These calculated values have been blurred a little, so none is exact

[approximate r2SCAN] bulk 2H-WSe2, Au atom at an interstitial site in the +1 charge state (remark: r2SCAN's barrier changed by -0.12 eV from the smaller supercell to the larger, so it may not be converged in the cell's size): energy barrier for diffusion (excluding formation) (within the (0 0 1) plane) = 0.7 eV
[approximate r2SCAN] ZrO2 (P21/c), B migration by the interstitial mechanism, monoclinic, charge +3: rate-limiting migration barrier (along [0 0 1]) = 0.31 eV
[approximate HSE06] polar orthorhombic HfO2, Na(i) with charge +1 (remark: 2 of the search's elastic bands or relaxations gave no result, which could hide a lower path): migration barrier (along [0 0 1]) = 1.84 eV
[approximate HSE06] SiC, +2 state of substitutional O on the C sublattice diffusing with a C vacancy, 4H: migration barrier (within the (0 0 1) plane) = 4 eV
[approximate HSE06] Al2O3 (C2/m), vacancy-mediated Ge diffusion, θ-phase, on Al's site, paired with a vacancy of Al, charge -2: energy barrier for diffusion (excluding formation) (along [0 1 0]) = 3.07 eV
[approximate r2SCAN] Rh, Co_Rh with a neighbouring V_Rh, fcc: long-range migration barrier (in all three dimensions) = 1.58 eV
[approximate r2SCAN] CaF2, Co interstitial in charge state +1, fluorite-type, unpaired electrons: 2: energy barrier for diffusion (excluding formation) (in all three dimensions) = 1.59 eV